In place of calculations or measurements, all entries below give a machine-learned model's estimate of what the named method would yield. Some random noise has been added.

The work of separation for a layer of Pt(001) on a substrate of rutile-type IrO2(100) with S at a coverage of 0.73 ML sandwiched between them (remark: this method has passed no lab check, and failed one on pairs that react), according to ML-estimated r2SCAN+rVV10, is 1.01 J/m2.
In the case of Al(111)/SnO2(110) (rutile structure) with 1/3 ML of N between film and substrate (remark: this method failed a lab check: a work of adhesion's change between two substrates), the work of separation after relaxation from ML-estimated r2SCAN+rVV10 is about 2.1 J/m².
Checked the ML-estimated HSE06 pair binding energy for Si substituting for Ge next to Te substituting for Ge in germanium (remark: all defects neutral) and got about 0.06 eV.
Applied to the amorphous TiZrO4/Ge(001) interface with an extra Ti atom between lattice sites (remark: an idealized interface; a learned potential made the glass), ML-estimated r2SCAN gives the bulk-to-interface transfer energy (dopant energy at the best interface site minus that in the semiconductor) as -5.1 eV.
ML-estimated HSE06 total vacancy-dopant binding energy for the dopant-decorated vacancy AlBi2V in Si (remark: all defects neutral): about 4.8 eV.
When an interstitial Mn atom in the interfacial region of CaAl2/Si(001) (remark: an idealized interface) is treated with ML-estimated r2SCAN, the dopant segregation energy (positive if the dopant prefers the semiconductor interior to every interface site) is -1.0 eV.
